formula & symmetry & functional & incompressibility [GPa] \\
\hline
Hf6CN2 & P-31m & ML-r2SCAN & 174 \\
BaNiF$_4$ & C2/c & ML-r2SCAN+U & 62 \\
BaSnSb$_2$ & Cmcm & ML-r2SCAN+rVV10 & 37 \\
KTlN$_2$O$_4$ & P2$_1$/c & ML-r2SCAN+rVV10 & 25 \\